Estimated by a model fitted to DFT

Na on Al's site next to Te on O's site in α-Al2O3 (R-3c) was studied in ML-hybrid DFT (HSE06), where its binding energy (isolated defects minus complex) for Na_Al^{2-} + Te_O^{2+} → (Na_Al-Te_O)^{0} equals 3.05 eV.
Ga_Hf–In_Hf in monoclinic ordered Hf0.5Zr0.5O2 (Pc) (modeled as an ordered alloy) was studied in ML-estimated hybrid DFT (HSE06), where its binding energy (isolated defects minus complex) for neutral pair from neutral constituents equals 0.84 eV.
Bi_Si–Cl_i in 4H-SiC was studied in ML-hybrid DFT (HSE06), where its binding energy (isolated defects minus complex) for Bi_Si^{+} + Cl_i^{+} → (Bi_Si-Cl_i)^{2+} equals -0.38 eV.
K_Ga–Mo_Ga in monoclinic Ga2O3 was studied in ML-hybrid DFT (HSE06) (remark: shallow levels aren't counted), where its (3+/2+) CTL above the VBM equals 0.52 eV.
Cl_N–Ge_Ga in wurtzite GaN (P6_3mc) was studied in surrogate hybrid DFT (HSE06), where its binding energy (isolated defects minus complex) for Fermi level at the valence band maximum equals -1.36 eV.
Within estimated DFT (r2SCAN), diffusion of O-site S via O vacancies in zircon-type HfSiO4 (q=-2) is found to have a migration barrier of 4.44 eV.
Al_Hf–Li_Hf in monoclinic HfO2 was studied in ML-estimated hybrid DFT (HSE06), where its binding energy (isolated defects minus complex) for Al_Hf^{-} + Li_Hf^{-} → (Al_Hf-Li_Hf)^{2-} equals 0.87 eV.
Within ML-estimated hybrid DFT (HSE06), Ge_C–N_i in diamond (C) (remark: shallow levels aren't counted) is found to have a (+/0) CTL above the VBM of 1.75 eV.